Crystal & Space group & Case & Functional & Remark & Result \\
\hline
Ba2 Sb2 Zn1 & Ibam, no. 72 & Li$_{\mathrm{Zn}}$ & ML-DD-RSH-CAM & further charges may be stable & (0/1−) acceptor level above the valence band 0.00 eV \\
La3YS6 & R-3 & - & ML-r2SCAN+rVV10 & - & directionally averaged lattice thermal conductivity κ$_{l}$ at room temperature for a monoisotopic composition (Peierls–Boltzmann equation, r2SCAN) 3.7 W/(m K) \\
Li6Au3In & P21/m & (210) surface & ML-DFT-PBEsol & - & work function φ 3.36 eV \\
Ba1 Cu1 O22 Pt2 Si4 Ti4 & Cmcm, no. 63 & - & ML-DFT-r2SCAN & - & valence-band hole effective mass 8.1 m0 \\
sodium tantalate & Cmcm, no. 63 & - & ML-DFT-r2SCAN & - & optical dielectric constant calculated with r2SCAN 4.49 \\
Ba1 Cu9 Zn4 & I4/mcm, no. 140 & - & ML-DFT-r2SCAN & - & predicted band-gap energy 0.00 eV \\
Cs3Bi11SeO17 & P3m1 & - & ML-r2SCAN+U & - & high-frequency dielectric constant ε$_{∞}$ 4.73 \\
ordered ScCo$_{3}$Sb$_{1.5}$As$_{0.5}$ & P6$_{3}$/mmc, no. 194 & - & ML-DFT-r2SCAN & - & bulk modulus K 139 GPa \\
Ba1 Bi1 Lu1 O6 Sr1 & Pc, no. 7 & - & ML-DFT-r2SCAN & - & total (electronic + ionic) dielectric constant 19.9 \\
Ga2 O7 Si2 & C2/c, no. 15 & - & ML-r2SCAN, quasi-harmonic to first order & - & mean linear thermal expansion coefficient at room temperature from r2SCAN 2.7 ppm/K \\
scheelite-type YLF(112)–ruthenium(0001) interface & - & - & ML-r2SCAN+rVV10 with HSE06 band edges & - & Schottky barrier to the conduction band 4.23 eV \\
Rb2 Te2 Zn1 & P2/c, no. 13 & - & ML-r2SCAN+rVV10, quasi-harmonic to first order & - & mean linear thermal expansion coefficient at room temperature from r2SCAN 25.7 ppm/K \\